Surrogate-model predictions

surrogate r2SCAN+rVV10 gives orthorhombic Sb2Se3(100) covered by orthorhombic Cr3C2(001) (remark: this method failed a lab check: work of separation) a work of separation (WoS) of 2.2 J m-2.
surrogate r2SCAN+rVV10 predicts that cubic BAs(110) covered by tetragonal Ti4O5(001) (remark: this method failed a lab check: work of separation) has a work of separation (WoS) of 1.8 J m-2.
surrogate r2SCAN+rVV10 predicts that orthorhombic LaOS(110) covered by orthorhombic Li2PdO2(001) has a work of separation (WoS) of 1 J m-2.
surrogate r2SCAN+rVV10 gives B3 BeTe(110) covered by tetragonal TiH2(101) (remark: this method failed a lab check: work of separation) a work of separation (WoS) of 0.5 J m-2.
surrogate r2SCAN+rVV10 gives cubic MgS(100) covered by rhombohedral IrF3(10-14) a work of separation (WoS) of 2.3 J m-2.
surrogate r2SCAN+rVV10 predicts that hexagonal SrIn2P2(0001) covered by tetragonal Mo2B(211) (remark: this method failed a lab check: work of separation) has a work of separation (WoS) of 2.3 J m-2.
surrogate r2SCAN+rVV10 gives α-Ti3AlC2(0001) covered by orthorhombic CoGe2(201) a work of separation (WoS) of 4.5 J m-2.
surrogate r2SCAN+rVV10 predicts that I4/m Zr5Te4(100) on R-3 CaSnF6(01-12) (remark: this method failed a lab check: work of separation) has a work of separation (WoS) of 0.7 J m-2.
surrogate r2SCAN+rVV10 predicts that CdI2-type PdTe2(0001) covered by cubic Ca(111) has a work of separation (WoS) of 2.3 J m-2.
surrogate r2SCAN+rVV10 predicts that cubic PdCu3(100) covered by MgCu2-type YNi2(100) has a work of separation (WoS) of 3.5 J m-2.
surrogate r2SCAN+rVV10 predicts that monoclinic ScNbO4(110) covered by body-centered cubic W(110) (remark: this method failed a lab check: work of separation) has a work of separation (WoS) of 1.5 J m-2.
surrogate r2SCAN+rVV10 predicts that P4/mmm NbIr(110) on P-3m1 Sm2O2S(0001) (remark: this method failed a lab check: work of separation) has a work of separation (WoS) of 2.2 J m-2.
surrogate r2SCAN+rVV10 predicts that ilmenite-type ZnTiO3(10−14) with a Pt(111) overlayer (remark: this method failed a lab check: a work of adhesion's change between two substrates) has an interfacial cleavage energy of 1.2 J m-2.
surrogate r2SCAN+rVV10 gives P6/mmm YSi2(11-20) on Fdd2 Ag2O3(110) (remark: this method failed a lab check: work of separation) a work of separation (WoS) of 6.3 J m-2.
surrogate r2SCAN+rVV10 gives rock salt-type BaO(110) with a Cu3Au(111) overlayer (remark: this method failed a lab check: a work of adhesion's change between two substrates) an interfacial cleavage energy of 1.1 J m-2.
surrogate r2SCAN+rVV10 gives trigonal AgScSe2(0001) covered by hexagonal Pt2B(0001) (remark: this method failed a lab check: work of separation) a work of separation (WoS) of 1.6 J m-2.
surrogate r2SCAN+rVV10 predicts that CuZn(110) on SrSnO3(001) (orthorhombic perovskite structure) (remark: this method failed a lab check: a work of adhesion's change between two substrates) has an interfacial cleavage energy of 1.3 J m-2.
surrogate r2SCAN+rVV10 gives full-Heusler Co2FeAl(110) covered by GdFeO3-type SrRuO3(100) a work of separation (WoS) of 2.5 J m-2.
surrogate r2SCAN+rVV10 gives hexagonal C(0001) covered by hexagonal close-packed Os(0001) a work of separation (WoS) of 0.7 J m-2.
surrogate r2SCAN+rVV10 predicts that orthorhombic AlGaN2(010) [wurtzite (10-10)] covered by pyroxene-type BiGaO3(100) has a work of separation (WoS) of 2.3 J m-2.
surrogate r2SCAN+rVV10 gives trigonal BaMg2Bi2(10-11) covered by cubic Fe(110) (remark: this method failed a lab check: work of separation) a work of separation (WoS) of 1.5 J m-2.
surrogate r2SCAN+rVV10 predicts that face-centered cubic Rh(111) covered by WC-type ZrTe(11-20) has a work of separation (WoS) of 3 J m-2.
surrogate r2SCAN+rVV10 gives orthorhombic SrSnO3(010) covered by TiSi2(010) (Cmcm) (remark: this method failed a lab check: work of separation) a work of separation (WoS) of 2.6 J m-2.
surrogate r2SCAN+rVV10 predicts that rhombohedral Ca2PI(0001) covered by hexagonal SrIn2P2(0001) has a work of separation (WoS) of 0.6 J m-2.
surrogate r2SCAN+rVV10 gives orthorhombic AuSn4(010) covered by cubic ZrIr3(100) a work of separation (WoS) of 3.8 J m-2.
surrogate r2SCAN+rVV10 predicts that zircon-type YVO4(110) with a Pd(001) overlayer (remark: this method failed a lab check: a work of adhesion's change between two substrates) has an interfacial cleavage energy of 1 J m-2.
surrogate r2SCAN+rVV10 predicts that P4/mmm PdHg(101) on Fm-3m NbC(100) has a work of separation (WoS) of 1.9 J m-2.
surrogate r2SCAN+rVV10 gives rhombohedral AlF3(11-20) covered by monoclinic TaSe3(001) (remark: this method failed a lab check: work of separation) a work of separation (WoS) of 0.2 J m-2.
surrogate r2SCAN+rVV10 gives hexagonal LiO(10-10) covered by orthorhombic BaZnOS(010) a work of separation (WoS) of 0.4 J m-2.
surrogate r2SCAN+rVV10 predicts that body-centered cubic Nb(110) covered by orthorhombic Ti3B4(001) has a work of separation (WoS) of 3.5 J m-2.
surrogate r2SCAN+rVV10 predicts that body-centered cubic Ta(110) covered by orthorhombic ScGe(001) has a work of separation (WoS) of 3.1 J m-2.
surrogate r2SCAN+rVV10 gives Pnma Co2Si(100) on P21 HfZrO4(001) [ferroelectric hafnia (100)] (remark: this method failed a lab check: work of separation) a work of separation (WoS) of 2.1 J m-2.